Surrogate-model predictions

When barium stannate (100) covered by Cu2HgSiTe4(001) is calculated with surrogate r2SCAN+rVV10, the work of separation W_sep is 0.92 J/m^2.